Surrogate-model predictions

| formula | functional | remark | result |
|---|---|---|---|
| Pd₂Si(112̄1) (P6̄2m)/Tc(0001) (P6₃/mmc) | ML-predicted r2SCAN+rVV10 | - | interface separation energy 4.11 J/m² |
| YAg(100) (Pm3̄m)/Ti₂Se(100) (Pnnm) | ML-predicted r2SCAN+rVV10 | - | interface separation energy 2.78 J/m² |
| Zr₃Al₃C₅(0001) (P6₃/mmc)/SrF₂(110) (Fm3̄m) | ML-predicted r2SCAN+rVV10 | this method failed a lab check: work of separation | interface separation energy 0.92 J/m² |
| ZrSi(010) (Cmcm)/TiSi₂(111) (Fddd) | ML-predicted r2SCAN+rVV10 | - | interface separation energy 2.28 J/m² |
| Ga(100) (Cmce)/PdCoO₂(0001) (R3̄m) | ML-predicted r2SCAN+rVV10 | - | interface separation energy 4.34 J/m² |
| ScGe₂(021) (Cmcm)/PbTiO₃(100) (P4mm) | ML-predicted r2SCAN+rVV10 | this method failed a lab check: work of separation | interface separation energy 1.37 J/m² |
| MoO₂(010) (P2₁/c)/YPt₃(111) (Pm3̄m) | ML-predicted r2SCAN+rVV10 | - | interface separation energy 2.06 J/m² |
| CaTi₂O₄(010) (Cmcm)/SrCaGe(100) (Pnma) | ML-predicted r2SCAN+rVV10 | this method failed a lab check: work of separation | interface separation energy 1.35 J/m² |
| PbBrF(001) (P4/nmm)/SiC(110) (F4̄3m) | ML-predicted r2SCAN+rVV10 | - | interface separation energy 0.44 J/m² |
| Tl(101̄1) (P6₃/mmc)/Li₂CeP₂(0001) (P3̄m1) | ML-predicted r2SCAN+rVV10 | this method failed a lab check: work of separation | interface separation energy 0.6 J/m² |
| Pb(001)/TiB(101) stack | ML-predicted r2SCAN+rVV10 | this method has passed no lab check, and failed one on pairs that react | work of interfacial separation per unit area 1.82 J/m² |
| LiTl(111) (Pm3̄m)/HgPo(100) (Fm3̄m) | ML-predicted r2SCAN+rVV10 | - | interface separation energy 1.29 J/m² |